Estimates from a network trained on simulations for real and hypothetical materials (not first-principles results):

With ML-r2SCAN meta-GGA, we obtain for the point defect V$_{\mathrm{Si}}^{0}$ in orthorhombic ordered LaGe$_{0.5}$Si$_{0.5}$ (Amm2) (silicon chemical potential at its upper limit) a ΔE$_f$ of 1.95 eV.
With ML-r2SCAN meta-GGA, we obtain for a neutral O vacancy in LiAlO2 (Pna21) (O-rich) a ΔE$_f$ of 6.82 eV.
Calculations on the point defect V$_{\mathrm{Mn}}^{0}$ in tetragonal TiMnO$_4$ (I4$_1$md) (manganese chemical potential at its upper limit) with ML-r2SCAN meta-GGA yield a ΔE$_f$ of 10.27 eV.
With ML-r2SCAN meta-GGA, we obtain for the point defect V$_{\mathrm{O}}^{0}$ in orthorhombic BiPO$_3$ (Pnma) (oxygen chemical potential at its upper limit) a ΔE$_f$ of 3.77 eV.
Calculations on the point defect V$_{\mathrm{N}}^{0}$ in monoclinic Ti$_3$SrCeN$_6$ (P2$_1$/m) (nitrogen chemical potential at its upper limit) with ML-r2SCAN meta-GGA yield a ΔE$_f$ of 1.02 eV.
With ML-r2SCAN meta-GGA, we obtain for the point defect V$_{\mathrm{Ag}}^{0}$ in tetragonal CoHg$_2$AgS$_4$ (I-42m) (silver chemical potential at its upper limit) a ΔE$_f$ of 1.09 eV.
Calculations on the point defect V$_{\mathrm{Se}}^{0}$ in tetragonal AlHg$_2$CuSe$_4$ (I-4) (selenium chemical potential at its upper limit) with ML-r2SCAN+rVV10 yield a ΔE$_f$ of 1.96 eV.
Calculations on the point defect V$_{\mathrm{Zn}}^{0}$ in triclinic Sn$_9$Zn$_{11}$Li$_{18}$AsHSe$_{39}$ (P1) (zinc chemical potential at its upper limit) with ML-r2SCAN meta-GGA yield a ΔE$_f$ of 2.03 eV.
Calculations on the point defect V$_{\mathrm{Se}}^{0}$ in monoclinic Cu$_5$SeS$_3$ (Cc) (selenium chemical potential at its upper limit) with ML-r2SCAN meta-GGA yield a ΔE$_f$ of 1.67 eV.
Calculations on the point defect V$_{\mathrm{N}}^{0}$ in tetragonal BeSi$_2$CN$_2$ (I-4m2) (nitrogen chemical potential at its upper limit) with ML-r2SCAN meta-GGA yield a ΔE$_f$ of 5.58 eV.
Calculations on the point defect V$_{\mathrm{C}}^{0}$ in orthorhombic W$_3$ZrC$_4$ (Cmmm) (carbon chemical potential at its upper limit) with ML-r2SCAN meta-GGA yield a ΔE$_f$ of -0.18 eV.
Calculations on the point defect V$_{\mathrm{Sb}}^{0}$ in cubic Mg$_{23}$Sr$_6$Sb (Fm-3m) (antimony chemical potential at its upper limit) with ML-r2SCAN meta-GGA yield a ΔE$_f$ of 3.17 eV.
With ML-r2SCAN meta-GGA, we obtain for the point defect V$_{\mathrm{Ti}}^{0}$ in hexagonal In$_6$Nb$_3$Ti (P6$_3$22) (titanium chemical potential at its upper limit) a ΔE$_f$ of 1.37 eV.
Calculations on a neutral O vacancy in Y2GaIrO6 (P21/c) (O-rich) with ML-r2SCAN meta-GGA yield a ΔE$_f$ of 4.31 eV.
Calculations on a neutral W vacancy in W2Se9 (P-1) (W-rich) with ML-r2SCAN+rVV10 yield a ΔE$_f$ of 4.17 eV.
With ML-r2SCAN meta-GGA, we obtain for the point defect V$_{\mathrm{P}}^{0}$ in triclinic Ti$_7$Mn$_2$P$_9$ (P1) (phosphorus chemical potential at its upper limit) a ΔE$_f$ of 2.41 eV.